None of the values below was calculated or measured; each is a machine-learned estimate of what the named method would yield. Some random noise has been added.

For the segregation energy (negative when the best interface site is more stable than a site inside the semiconductor) of the B_Si substitutional defect sitting between the Ti3Rh5 (relaxed from COD 1523696) film and the SiGe(110) surface (remark: an idealized interface), surrogate r2SCAN yields about -0.4 eV.
The predicted interstitial-to-cluster binding energy for the defect in Ge made by adding an interstitial Cl atom to a vacancy with one Bi on neighbouring lattice sites (remark: all defects neutral), using surrogate HSE06, is 2.3 eV.
The surrogate r2SCAN relaxed work of adhesion for wurtzite-type ZnO(10-10) coated with Pd(001), with Al at 3.6 atoms per nm² at the boundary (remark: not checked against measurements) is about 2.0 J/m2.
What does surrogate r2SCAN give for the interface segregation energy (referenced to the dopant inside the semiconductor, negative if the best interface site attracts it) of substitutional Ge on the Si site at the interface that Si(001) forms with NiGe (remark: an idealized interface)? about 0.04 eV.
For the dopant-decorated vacancy Sn3V in Si (Fd-3m) with interstitial Hf attached (remark: all defects neutral), surrogate HSE06 gives the interstitial-to-cluster binding energy as 1.91 eV.
The surrogate HSE06 sequential binding energy (energy with which the preformed neutral cluster holds one further neutral interstitial) for an extra Cu atom between lattice sites added to a vacancy with one C on neighbouring lattice sites in Si is about 4.2 eV.
The surrogate HSE06 prediction for the binding energy (drop in energy from two distant neutral defects to one neutral pair) of substitutional Be on the Mo site with an adsorbed Ag atom as its nearest neighbour in monolayer MoSe2 is 1.9 eV.
Checked the surrogate HSE06 neutral-pair binding energy (positive when the pair is more stable than its separate neutral parts) for the nearest-neighbour pair of the Ag_Ga substitutional defect and the N-on-P substitution in GaP (F-43m) and got 0.6 eV.
In the case of a monovacancy with three Ga substituted in its first shell in silicon after capturing Ag at an interstitial site, the interstitial binding energy (relative to the existing neutral cluster and a distant neutral interstitial, positive if bound) from surrogate HSE06 is 3.4 eV.
The entry for an interstitial Mn atom in the interfacial region of PtGe2 (CaCl2 type)/Si(001) (remark: an idealized interface) records the surrogate r2SCAN segregation energy per atom (most stable interface position minus a position inside the semiconductor) as -1.4 eV.
